formula; method; remark; work of separation [J/m²]
Cu(001) on top of ReO₃(110); ML-r2SCAN+rVV10; this method failed a lab check; 1.10
K(110) on top of Ti-terminated CaTiO₃(010); ML-r2SCAN+rVV10; this method failed a lab check; 0.95
Na(110) on top of PbF₂(110); ML-r2SCAN+rVV10; this method failed a lab check; 0.76
Fe(110) on KTaO3(110) (cubic perovskite structure); ML-r2SCAN+rVV10; this method failed a lab check; 1.56
AgMg(110) on WB(112) (α-MoB structure); ML-r2SCAN+rVV10; this method failed a lab check; 2.45
Ni(111) on top of LaScO₃(100); ML-r2SCAN+rVV10; this method failed a lab check; 1.58
NiAl(110) on top of C54-structured TiSi₂(111); ML-r2SCAN+rVV10; this method failed a lab check; 2.50
RuAl(110) on top of LaScO₃(001); ML-r2SCAN+rVV10; this method failed a lab check; 1.66